Neural-network predictions for materials that may not exist (not first-principles results):

According to ML-r2SCAN+rVV10 with HSE06 band edges, P-421m BaSe3(100) on P21/c La2SiO5(010) has a ΔEv (BaSe3 relative to La2SiO5) of 1.82 eV.

At the ML-HSE06 level, Ca4GeI4 [C2/m] shows an estimated bandgap energy of 1.12 eV.

According to ML-r2SCAN, Ni3ZnGe2 [P4/mmm] has a bulk modulus K of 161 GPa.

At the ML-r2SCAN level, In8W7Se15S7 [R3] shows a bulk modulus K of 24.8 GPa.

According to ML-r2SCAN+rVV10, a-(TiO2)0.73(SiO2)0.27 (remark: a learned potential made the glass) has a dens. of 3.35 g/cm^3.

According to ML-r2SCAN+rVV10, Ti10Bi10Mo3As15W2 [C2] has an E_f of -0.42 eV atom⁻¹.

According to ML-r2SCAN+rVV10, Fm-3m Co(111) on Pnma Cr3C2(001) (remark: this method failed a lab check) has a work of separation of 4.91 J/m2.

According to ML-r2SCAN with HSE06 band edges, Dy on 3C-SiC(001) (remark: this method failed a lab check; 4f levels left out) has an electron barrier height of 0.43 eV.

According to ML-r2SCAN, the (101) Hf4ZrNb3O8 surface [P1] has a vacuum work function of 3.19 eV.

At the ML-HSE06 + SOC level, MgS0.8125Se0.1875/In0.625Al0.375P grown on InP(110) (remark: this method failed a lab check) shows a ΔEv (MgS0.8125Se0.1875 relative to In0.625Al0.375P) of -1.59 eV.

At the ML-r2SCAN level, Co and W on each other's sites in WCo2 [I41/amd] (charge: 0) shows a ΔE for site exchange of a nearby atom pair of 1.07 eV.

At the ML-r2SCAN+rVV10 with HSE06 band edges level, Sn(100) on SrSnO3(001) (orthorhombic perovskite structure) shows an electron barrier height of 0.21 eV.

At the ML-r2SCAN+rVV10 level, a-(HfO2)0.72(TiO2)0.16(SiO2)0.12 (remark: a learned potential made the glass) shows an E of 134 GPa.

At the ML-HSE06 level, LaMgRhPb2 [C2/m] shows an estimated bandgap energy of 0.00 eV.

At the ML-r2SCAN level, Be4Ru2Zn [R-3m] shows a plasma frequency ωp of 5.00 eV.

According to ML-PBEsol, KBiO2 [R-3m] has a bulk modulus K of 71 GPa.

According to ML-r2SCAN, the (0001) In2Li6Ti12B32Cl surface [R-3m] has a surface energy σ of 0.10 J/m2.

According to ML-r2SCAN, HfNi6Ge2Pd10 [R-3] has a plasma frequency ωp of 2.65 eV.

According to ML-HSE06, the Tm_Sr defect in Sr2CaO3 [P-3m1] (remark: further charges may be stable; 4f levels left out) has a (+/0) defect level above the top of the valence band of 4.95 eV.

At the ML-r2SCAN level, the (100) CuP4I surface [P21] shows an ionization potential (IP) of 5.39 eV.

According to ML-PBEsol, the (331) Co2TaSi surface [Fm-3m] has a vacuum work function of 4.76 eV.

According to ML-r2SCAN+rVV10, the neutral V_Te defect in CsBa3GaAs2Te2 [P21/c] (Te-rich limit) has a formation energy E_f of 4.28 eV.

According to ML-r2SCAN with HSE06's shift, a-(Ga2O3)0.491(In2O3)0.194(Al2O3)0.167(ZnO)0.148 (remark: a learned potential made the glass; this method failed a lab check) has an estimated Tauc gap energy ET of 3.06 eV.

At the ML-HSE06, on the structure from r2SCAN+U level, NaGdTi2S6 [Pmn21] shows an ε∞ of 9.3.

According to ML-r2SCAN, a neutral Y vacancy in Y12Co5Al [Immm] (Y-rich) has a formation energy E_f of 1.67 eV.

According to an ML model of a dielectric-dependent hybrid + SOC, AgTaO3/KNbO3 grown on SrTiO3(001) (remark: this method failed a lab check) has a ΔEc (KNbO3 relative to AgTaO3) of -0.88 eV.

At the ML-PBEsol level, Mn3AlSi3Mo2 [Pnma] shows an E_f of -0.35 eV atom⁻¹.

According to ML-r2SCAN, NpSi2 [Pnma] (remark: without LO-TO splitting) has a highest phonon wavenumber at q = 0 (without LO–TO splitting) of 413 cm⁻¹.

At the ML-r2SCAN level, NH4ZnBP2O8 [P-1] shows a shear modulus of 24.1 GPa.

At the ML-DD-RSH-CAM level, interstitial Rb in RbTcO4 [I41/a] (remark: further charges may be stable) shows a (+/0) defect level above the top of the valence band of 5.62 eV.

According to ML-r2SCAN+rVV10, W3Te2Se4 [P3m1] has a mh* of 0.88 m_0.

At the ML-r2SCAN level, Pt/Zr site exchange in Cs2Zr6Pt2Au [P6mm] (charge: 0) shows a ΔE for site exchange of a nearby atom pair of 2.12 eV.